However they are worded, all statements below give machine-learned estimates of the named method's results, not calculations or measurements. Some random noise has been added.

For reference, the surrogate r2SCAN+rVV10 relaxed work of separation (cost per unit area of detaching the film, with the impurity on the more favourable face) for Ru(0001) on C-ended W2C(110) (ζ-Fe2N structure) with 6.7 atoms/nm² of Cl where the two meet (remark: this method has passed no lab check, and failed one on pairs that react) is about 1.0 J/m².
With surrogate r2SCAN, the relaxed work of adhesion for the RuAl(110)/rock salt-type VC(110) boundary decorated with F at 12.4 atoms per nm² (remark: not checked against measurements) is about 1.8 J/m2.
Checked the surrogate r2SCAN relaxed film-substrate work of separation for a film of In(101) on FeSi-type RhSi(110) with a sheet density of 1.1e15 B atoms per cm² at the interface (remark: not checked against measurements) and got 1.0 J/m2.
In the surrogate r2SCAN+rVV10 description of the Cu(001)/TiSi-ended Mn5Si3-type Ti5Si3(10-11) interface with 11.5 atoms/nm² of H (remark: this method has passed no lab check, and failed one on pairs that react), the work of separation (relaxed, with the impurity staying on whichever surface gives the lower energy) is 2.11 J/m2.
Here the work of separation for the Li(110)/wurtzite-type AlN(11-20) interface with 11.2 atoms of N per square nanometre (remark: this method failed its lab check) is given by surrogate r2SCAN+rVV10 as about 0.4 J/m2.
Question: For the Cu(001)/TiO2-ended BaTiO3(001) (cubic perovskite structure) boundary decorated with Mg at 1/3 monolayer coverage (remark: this method failed a lab check: a work of adhesion's change between two substrates), what is the relaxed adhesion energy (work per area to split the interface, minimized over which surface keeps the impurity) in surrogate r2SCAN+rVV10? Answer: about 2.0 J/m2.
If surrogate r2SCAN+rVV10 is used for the Nb(110)/Ti-ended Mn5Si3-type Ti5Si3(0001) stack with 2.8 atoms of F per square nanometre between the layers (remark: this method has passed no lab check, and failed one on pairs that react), the resulting separation energy per unit area (after relaxation, impurity kept on the side that minimizes the energy) is about 2.5 J/m².
Based on surrogate r2SCAN, the relaxed separation work (lower of the values for leaving the impurity on the film or on the substrate) for the interface between Mo(110) and Sc2O3(110) (bixbyite structure) containing H at an areal density of 8.8 nm^-2 (remark: not checked against measurements) is estimated at about 0.85 J/m².
For Au(111) bonded to AlF3(11-20) (rhombohedral trifluoride structure) with H impurities at 4.3e14 cm⁻² in between (remark: this method failed a lab check: a work of adhesion's change between two substrates), the work of separation (relaxed, with the impurity staying on whichever surface gives the lower energy) expected from surrogate r2SCAN+rVV10 is about 0.2 J/m2.
The entry for the Rh(111)/Si-ended X1 oxyorthosilicate-type La2SiO5(010) stack with S at a coverage of 1/3 ML between the layers (remark: this method failed a lab check: a work of adhesion's change between two substrates) records the surrogate r2SCAN+rVV10 film-substrate work of separation (including relaxation, with the impurity remaining on the surface where it is more stable) as 0.62 J/m2.
For the interface between Ag(001) and Ti2N(101) (anti-rutile structure) containing C at a dose of 4.1e14 cm^-2 (remark: this method has passed no lab check, and failed one on pairs that react), surrogate r2SCAN+rVV10 gives the film-substrate work of separation (including relaxation, with the impurity remaining on the surface where it is more stable) as 2.30 J/m2.
For the relaxed work of separation of Ta-ended Ta2N(0001) (ε-Fe2N structure) coated with Cu(111), with a sheet density of 4.1e14 Si atoms per cm² at the boundary (remark: not checked against measurements), surrogate r2SCAN yields 2.8 J/m2.
In the surrogate r2SCAN+rVV10 description of Pd(001)/Al2O3(11-20) (corundum structure) with C impurities at 4.2e14 cm⁻² between film and substrate (remark: this method failed a lab check: a work of adhesion's change between two substrates), the relaxed separation work (lower of the values for leaving the impurity on the film or on the substrate) is 0.8 J/m2.
